Note: every value here is a machine-learned estimate of the named method's result; none was calculated or measured. Some random noise has been added.

The estimated HSE06 value of the defect binding energy (pair and separate parts all uncharged, positive means bound) for an extra nitrogen atom on the monolayer paired with an added titanium atom on top of the layer at nearest-neighbour distance in MoTe2 monolayer is about 0.96 eV.
The association energy (neutral pair from neutral constituents, isolated defects minus complex) obtained with estimated HSE06 for antimony substituting for nitrogen next to sulfur substituting for nitrogen (Sb_N–S_N) in c-BN is 0.2 eV.
The estimated r²SCAN+rVV10 functional places the interfacial work of separation (both surfaces relaxed, impurity retained by the one that binds it more strongly) for RuAl(110) on W2C(101) (ζ-Fe2N type) with oxygen at a dose of 4.7e14 cm^-2 between them (remark: this method has passed no lab check, and failed one on pairs that react) at about 2.2 J m-2.
Applied to La on Cd's site next to P on Te's site in zinc-blende CdTe (F-43m), estimated HSE06 gives the binding energy Eb (neutral defects, isolated defects minus complex) as 1.9 eV.
Checked the estimated HSE06 binding energy Eb (neutral pair from neutral constituents, positive if bound) for Cl at an interstitial site neighboring an As monovacancy in zinc-blende GaAs and got 4.97 eV.
